These calculated values have been blurred a little, so none is exact

1. polar orthorhombic HfO2, complex of Zr substituting for Hf and interstitial O: approximate HSE06 energy gain upon Zr_Hf(0) + O_i(-2) → Zr_Hf–O_i(-2) -0.09 eV
2. silicon, nearest-neighbour configuration of Ga at a site normally held by Si and substitutional In on the Si site: approximate HSE06 energy gain upon Ga_Si(-1) + In_Si(-1) → Ga_Si–In_Si(-2) -0.59 eV
3. m-ZrO2, Ta substituting for Zr paired with the Zr vacancy: approximate HSE06 (remark: the host may rearrange around Ta_Zr–v_Zr(0); the host may rearrange around v_Zr(0); v_Zr can rearrange into a lower defect) binding energy of the neutral pair 3.2 eV